Estimated by a model fitted to DFT

Formula & Space group & Case & Theory & Result \\
\hline
alpha-quartz SiO2 & P3221 & Y on Si's site next to interstitial Cu & ML-DFT-HSE06 & pairing energy for ($\mathrm{Y_{Si}}$–$\mathrm{Cu_{i}}$)′′ formed from $\mathrm{Y_{Si}}$′ + $\mathrm{Cu_{i}}$′ (positive if bound) -0.05 eV \\
α-Al$_2$O$_3$ & - & nearest-neighbor $\mathrm{Li_{Al}}$–$\mathrm{Cl_{O}}$ pair & ML-predicted DFT-HSE06 & pairing energy for neutral defects (positive if bound) 8.57 eV \\